Estimates for ideal, clean interfaces

Pnnm FeSe2(010) on Fm-3m CaO(100) / ML-r²SCAN+rVV10 / work of separation (WoS) 0.47 J/m2
rhombohedral SrSn<sub>2</sub>As<sub>2</sub>(0001)/hexagonal CdS(0001)A interface / ML-r²SCAN+rVV10 (remark: this method failed a lab check: work of separation) / work of separation (WoS) 0.48 J/m2